All values below are estimates from a machine-learned model of what the named method would give, not calculations or measurements. Some random noise has been added.

Estimated HSE06 hybrid DFT binding energy of the added interstitial for α-Ge containing the Nb_i defect attached to a cluster of three P substituted next to a vacancy (remark: all defects neutral): about 3.38 eV.
Next is a nearest-neighbor As_Ge–Li_Ge pair in zincblende Si0.5Ge0.5 (chemically ordered alloy), where estimated HSE06 hybrid DFT puts the binding energy (positive if they attract) (between neutral defects) at 1.3 eV.
Turning to one H atom in an interstitial position attached to a complex of one vacancy and three Mg on adjoining lattice sites in Ge (remark: all defects neutral), the estimated HSE06 hybrid DFT interstitial trapping energy amounts to 2.7 eV.
In the case of S on Ge's site next to interstitial W in diamond-cubic Ge (Fd-3m), the binding energy Eb (positive if bound) for neutral pair from neutral constituents from estimated HSE06 hybrid DFT is 1.52 eV.
We consider a substitutional Sb atom at the Y/Si (111) interface (remark: an idealized interface), for which the estimated r2SCAN meta-GGA segregation energy (final minus initial energy as the dopant leaves the semiconductor interior for the best interface site) is -1.92 eV.
For P substituting for Si at the buried interface of Nb-covered SiGe (110) (remark: an idealized interface), the interface segregation energy (lowest-energy interface site minus semiconductor bulk site) expected from estimated r2SCAN meta-GGA is -1.28 eV.
At the estimated HSE06 hybrid DFT level, the binding energy (positive if they attract) (between neutral defects) for Cu replacing Cd next to Bi replacing Cd in CdTe (cadmium telluride) is about 1.18 eV.
If estimated HSE06 hybrid DFT is used for Sb on As's site next to interstitial Fe in CuAu-I ordered InGaAs2 (P-4m2, an ordered alloy), the resulting pair binding energy (> 0 is attractive) for neutral pair from neutral constituents is 0.6 eV.
Method: estimated HSE06 hybrid DFT; property: incremental interstitial binding energy; structure: the complex formed when an extra Zr atom between lattice sites joins the N2V cluster in diamond cubic Si (remark: all defects neutral); value: 3.4 eV.
The estimated r2SCAN meta-GGA data give the interface segregation energy for a single Se atom replacing Si at the buried interface of NbNi<sub>3</sub>-covered Si (111) (remark: an idealized interface) as about -1.7 eV.
Our estimated HSE06 hybrid DFT estimate of the attachment energy (one extra neutral interstitial joining a neutral cluster, positive if bound) for the vacancy-dopant cluster GaV in silicon after capturing one H atom in an interstitial position is 2.8 eV.
For reference, the estimated r2SCAN meta-GGA interfacial dopant segregation energy for P on a host lattice site at the buried interface of TiAl<sub>2</sub> (relaxed from COD 1528043)-covered Si (110) (remark: an idealized interface) is -0.8 eV.
Based on estimated HSE06 hybrid DFT, the neutral-interstitial binding energy for a vacancy with three B on neighbouring lattice sites in silicon (Si) with Hf at an interstitial site attached is estimated at 5.3 eV.
Density functional theory with estimated r2SCAN meta-GGA puts the segregation energy (best interface site versus semiconductor bulk, negative values favour pile-up) for a substitutional Te atom at the plane of contact between PdSn<sub>3</sub> (relaxed from COD 1536193) and SiGe (100) (remark: an idealized interface) at -1.6 eV.
For the relaxed separation energy per unit area for the Pt (001)/matlockite-type BiOCl (001) stack with 6.6 atoms/nm² of F between the layers (remark: not checked against measurements), the estimated r2SCAN meta-GGA value is 0.29 J/m^2.
Estimated HSE06 hybrid DFT predicts the binding energy for neutral defects (positive = bound) for Sr on N's site next to interstitial Mn in Si2N2O (Cmc21) to be 5.25 eV.
The estimated HSE06 hybrid DFT functional places the interstitial-to-cluster binding energy for the dopant-decorated vacancy PV in α-germanium after capturing interstitial Ru (remark: all defects neutral) at 4.0 eV.
